Approximate values: calculated results with some random noise added.

Using approximate r²SCAN (Ansatz, relaxing), we find that the ΔE_seg per defect for a Σ7(123) grain boundary in W with B in hole 1 is -3.63 eV.
As for Sb for Si in plane 4 (site 1, with 4 Si as neighbours) at a contact of amorphous Pt0.50Si0.50 on Si, sample 3, the n-SBH change with approximate HSE06 + SOC comes out at about -1.04 eV.
For reference, the approximate PBE0 (3+/+) charge transition level above the VBM for zirconium-site hafnium complexed with oxygen-site carbon in m-zirconium(IV) oxide is about 3.04 eV.
Q: What is the approximate HSE maximum saddle-point energy of jumps in which the solute moves for O migration by the vacancy mechanism in Si3N4 (P63/m, β-phase, on N's site, paired with a vacancy of N, charge +2) (remark: At the highest saddle the closed shell isn't the lowest electronic state)? A: 5.0 eV.
Property: interface separation energy; system: P-1 Ca2V2O7(100) on C2/m HgCdO2(11-1); approximate r²SCAN+rVV10 value: 0.5 J/m².
For the metastable (2+/+) charge transition level above the VBM for an oxygen monovacancy complexed with titanium-site niobium in rutile titanium(IV) oxide (P42/mnm, tetragonal) (remark: sensitive to the host's soft mode), the approximate HSE value is about 3.8 eV.
For a system consisting of P-31c Ti3O(0001) on F-43m BN(111)B (remark: this method failed a lab check: work of separation), the approximate r²SCAN+rVV10 interface separation energy is 4.35 J/m².
The E(dopant in In0.5Al0.5As) − E(dopant in In0.5Ga0.5As) that approximate r²SCAN assigns to P in place of As at the interface of In0.5Al0.5As on In0.5Ga0.5As(001) (1.44×10¹⁴ per cm²) is about -0.06 eV.
Our approximate HSE estimate of the impurity energy at the interface relative to the Ge interior for thallium replacing germanium or silicon at the interface between the Ge layer and the Si0.25Ge0.75(001) substrate (1.59×10¹⁴ per cm²) (remark: the alloy is an ordered stand-in) is about -0.04 eV.
Within the approximate PBE0 approximation, the (+/0) charge transition level above the VBM for oxygen-site carbon complexed with silicon-site aluminum in quartz (silicon(IV) oxide) (P3221, trigonal) (remark: Al_Si–C_O(0) has rearranged away from the named sites) takes the value about 3.70 eV.
For F-43m TbNiSb(110) on F-43m YPtSb(110) (remark: 4f levels left out), approximate r²SCAN+rVV10 with HSE06 band edges gives the ΔEv (TbNiSb relative to YPtSb) as -0.8 eV.
For a system consisting of Be substituting for Al or Ga at the Al0.25Ga0.75As/GaAs(001) interface (0.78×10¹⁴ per cm²), the approximate r²SCAN interfacial segregation energy relative to bulk Al0.25Ga0.75As is about -0.02 eV.
Applied to W(i) migration in monoclinic zirconium(IV) oxide (P21/c, monoclinic, +6 charge state) (remark: r2SCAN's barrier changed by -0.81 eV from the smaller supercell to the larger, so it may not be converged in the cell's size; The r2SCAN search in 96 sites also met a path whose top is at only about 2.0 eV), approximate r²SCAN gives the migration barrier along [1 0 1] as 2.7 eV.
Density functional theory with approximate r²SCAN puts the Qd for Ga migration by the vacancy mechanism in Mo (Im-3m, bcc, on Mo's site, paired with a vacancy of Mo) at about 4.3 eV.
In this work, the site energy inside Si0.5Ge0.5 with respect to that inside Ge for sulfur replacing germanium or silicon at the interface of Si0.5Ge0.5 grown on (001)-oriented germanium (1.55×10¹⁴ per cm²) (remark: the alloy is an ordered stand-in) at the approximate r²SCAN level is -0.23 eV.
Our approximate r²SCAN with HSE06 band edges estimate of the electron barrier height for Hf3Si2 on AlGaSb2(001) (remark: this method failed a lab check: a barrier's change between two contacts on one III–V crystal; this method failed a lab check: a barrier's change between two nitrides or other such compounds on Si or Ge) is about 0.70 eV.
Turning to the interface of In0.625Al0.375As with In0.5625Al0.4375As0.75Sb0.25 on a (001) In0.5Ga0.5As substrate, the approximate HSE06 + SOC ΔEv (In0.625Al0.375As relative to In0.5625Al0.4375As0.75Sb0.25) amounts to about -0.36 eV.
